formula & functional & remark & elastic modulus (E) [GPa] \\
\hline
indium-silver-tellurium glass (66 at.% In, 11 at.% Ag and 23 at.% Te) & ML-r2SCAN+rVV10 & a learned potential made the glass & 37.6 \\
amorphous Si54Ni46 oxynitride with 50% N & ML-r2SCAN+rVV10 & a learned potential made the glass & 132 \\
arsenic-antimony-tellurium glass (6 at.% As, 71 at.% Sb and 23 at.% Te) & ML-r2SCAN+rVV10 & a learned potential made the glass & 27.9 \\
amorphous As32S43Te25 & ML-r2SCAN+rVV10 & a learned potential made the glass & 16.4 \\
amorphous Si76Zr14La10 oxynitride with 31% N & ML-r2SCAN+rVV10 & a learned potential made the glass & 111 \\
amorphous Mg55Si45 oxynitride with 18% N & ML-r2SCAN+rVV10 & a learned potential made the glass & 122 \\
amorphous Hf42Te26Nb20Ta12 oxide & ML-r2SCAN+rVV10 & a learned potential made the glass & 87 \\
glassy zirconium-titanium-silicon (67 at.% Zr, 14 at.% Ti and 19 at.% Si) & ML-r2SCAN meta-GGA & a learned potential made the glass; the modulus is about 15% above a fully relaxed glass's & 100 \\
Al-Hf-Si-O glass (cation ratio Al:Hf:Si = 47:44:9) & ML-r2SCAN+rVV10 & a learned potential made the glass & 144 \\
Hf-Lu-Si-O glass (cation ratio Hf:Lu:Si = 65:26:9) & ML-r2SCAN+rVV10 & a learned potential made the glass & 134 \\
Zr-doped Ta2O5 glass (9 cation % Zr) & ML-r2SCAN+rVV10 & a learned potential made the glass & 95 \\
glassy cobalt-yttrium-boron (73 at.% Co, 17 at.% Y and 10 at.% B) & ML-r2SCAN meta-GGA & a learned potential made the glass; the modulus is about 15% above a fully relaxed glass's & 106 \\
nickel-silicon-hydrogen glass (60 at.% Ni, 37 at.% Si and 3 at.% H, density 2.129 g/cm³) & ML-r2SCAN+rVV10 & a learned potential made the glass & 147 \\
silicon-tellurium-sulfur glass (15 at.% Si, 48 at.% Te and 37 at.% S) & ML-r2SCAN+rVV10 & a learned potential made the glass & 16.2 \\
Hf30.3Te4.1La3O41.3N21.3 glass & ML-r2SCAN+rVV10 & a learned potential made the glass & 138 \\
amorphous C48B40N12 at 2.909 g/cm³ & ML-r2SCAN+rVV10 & a learned potential made the glass & 505 \\
Bi-Ta-Zn-O glass (cation ratio Bi:Ta:Zn = 65:23:12) & ML-r2SCAN+rVV10 & a learned potential made the glass & 57 \\
amorphous Zr60Ni26N9Cu5 & ML-r2SCAN meta-GGA & a learned potential made the glass; the modulus is about 15% above a fully relaxed glass's & 91 \\
Mg-Ge-Ga-O glass (cation ratio Mg:Ge:Ga = 38:32:30) & ML-r2SCAN+rVV10 & a learned potential made the glass & 102 \\
Hf17.2Y14.1Si6.9O47N14.8 glass & ML-r2SCAN+rVV10 & a learned potential made the glass & 128 \\
amorphous Si45Al21Zr18La16 oxide & ML-r2SCAN+rVV10 & a learned potential made the glass & 86 \\
arsenic-tellurium-selenium glass (11 at.% As, 17 at.% Te and 72 at.% Se) & ML-r2SCAN+rVV10 & a learned potential made the glass & 14.1 \\
glassy indium-iron-calcium (48 at.% In, 44 at.% Fe and 8 at.% Ca) & ML-r2SCAN meta-GGA & a learned potential made the glass; the modulus is about 15% above a fully relaxed glass's & 62 \\
amorphous Ga74Si26 oxide & ML-r2SCAN+rVV10 & a learned potential made the glass & 91 \\
In-Nb-Ga-O glass (cation ratio In:Nb:Ga = 73:17:10) & ML-r2SCAN+rVV10 & a learned potential made the glass & 104 \\
amorphous Ge48Ta8Te23Se21 & ML-r2SCAN+rVV10 & a learned potential made the glass & 36.8 \\
amorphous Hf80Al17La3 oxynitride with 24% N & ML-r2SCAN+rVV10 & a learned potential made the glass & 157 \\
Mg-Ta-Zr-O glass (cation ratio Mg:Ta:Zr = 39:37:24) & ML-r2SCAN+rVV10 & a learned potential made the glass & 118 \\
(Hf0.85Te0.15)O2 glass & ML-r2SCAN+rVV10 & a learned potential made the glass & 125 \\
Ga-Ge-Ti-Sr-O glass (cation ratio Ga:Ge:Ti:Sr = 45:25:23:7) & ML-r2SCAN+rVV10 & a learned potential made the glass & 88 \\
Al-Si-Ge-O glass (cation ratio Al:Si:Ge = 53:27:20) & ML-r2SCAN+rVV10 & a learned potential made the glass & 98 \\
glassy tungsten-iron-molybdenum-silicon (39 at.% W, 31 at.% Fe, 16 at.% Mo and 14 at.% Si) & ML-r2SCAN meta-GGA & a learned potential made the glass; the modulus is about 15% above a fully relaxed glass's & 194 \\